Estimates, from a fitted model

Columns: ML-estimated formation enthalpy [eV per atom]; ML-estimated Knoop hardness [gigapascals]; ML-estimated highest phonon frequency [meV]
RuN is 0.08 15 64
RbGaF4 is -3.06 2.2 72
PrCu2ReSi is -0.39 6.5 43
Zr0.39Ti0.61 is -0.04 2.2 26
HfMoPb3S8 is -0.82 1.4 57
Al2B3 is -0.11 12 110
Mn0.02Fe2.81O4 is -1.70 8 78
Cs3P (P63cm, #185) is -0.38 0.64 22
Er2ZnB4O10 is -3.04 12 150
LuPd2 is -0.87 5.6 29
LiNBr2 is -0.74 0.50 120
CeNiO3 (Pnma) is -2.69 9 77
YOs is -0.22 2.9 24
RbF3 is -1.50 0.69 75
Yb2Pb2O7 is -2.29 10 83
NaHoH4 (P-6, #174) is -0.50 2.3 160
Sr0.4Pb1.6O3 is -1.41 4.3 73
NiBr is -0.46 1.1 32
VRe is -0.37 7.6 29
Tm2AsHO5 is -2.76 5.6 210
B2Pd9C4Cl8 is -0.38 2.8 200
Ca3MoO6 is -2.94 6.3 97
In6Ag is -0.03 0.45 16
Hg2SiO4 is -1.60 3.8 120